Estimates, from a fitted model

For each compound: ML-estimated bulk modulus K [GPa]; ML-estimated melting point [K]
SmAlRh2 134 1735
Sr3Ir1.6Ru0.4O7 145 1783
CaH2S2 20.8 847
Ru2O3 275 1638
cubic Er3AlAs (Pm-3m) 73 1865
Y2GePd2 99 1533
Ca2Si3 62 1407
InAuS2 58 1218
Sn7Mg3 41.8 639
ZrVSe 113 2093
Rb10Cr3F19 37.0 1185
CrOF 126 1841
ZnF2C4N4 15.7 473
Ti7F16 77 1319
Ba3Ta0.06Nb0.94MoO8.5 70 1735
Sr15Al3GaN14 75 1533
LaBi12Rh4 74 960
Na0.3K1.7SeBr6 16.3 772
Li3Si2 40.6 1060
Rh0.05Ru0.95B 323 2221
Rb3Al2Ga3H18 11.6 469
HgSe0.33S0.67 56 1032
orthorhombic EuBS3 (Pnma) 50 1231
Mn2SeS4 47.6 1033